Compound  Symmetry  Method  Result
monoclinic Al5As3S3  #4  ML-r2SCAN and r2SCAN+rVV10  electronic permittivity 6.25
triclinic WS4P4  #1  ML-DFT-r2SCAN  electronic permittivity 7.54
Cr5Fe2Sb2P4Pb2O28  P42nm  ML-r2SCAN+U and HSE06  electronic permittivity 4.13
rhombohedral RuLiF6  #148  ML-DFT-HSE06  electronic permittivity 2.52
monoclinic TiAg2BaF8  #10  ML-DFT-HSE06  electronic permittivity 2.55
tetragonal SnZnRb2Se4  #121  ML-DFT-r2SCAN  electronic permittivity by r2SCAN 5.04
monoclinic PtRe4Hf2Cl8O15  #15  ML-DFT-r2SCAN  electronic permittivity 3.37
orthorhombic Au2CaGeS4  #23  ML-DFT-HSE06  electronic permittivity 5.91
monoclinic Hg3TlCe2O6  #9  ML-DFT-r2SCAN  electronic permittivity by r2SCAN 7.06
orthorhombic SnLi2SeS2  #36  ML-DFT-HSE06  electronic permittivity 4.57
Sr2TiPoO6  R3m  ML-DFT-HSE06  electronic permittivity 4.96
tetragonal Cd2Cs2AsP  #99  ML-DFT-HSE06  electronic permittivity 7.50
Ba3Sc2As3P  Pnnm  ML-DFT-HSE06  electronic permittivity 7.81
tetragonal CdZn2HI4Cl  #129  ML-DFT-HSE06  electronic permittivity 3.92
orthorhombic TaY3O7  #20  ML-DFT-r2SCAN  electronic permittivity 4.17
rhombohedral MgBr2  #166  ML-DFT-HSE06  electronic permittivity 3.22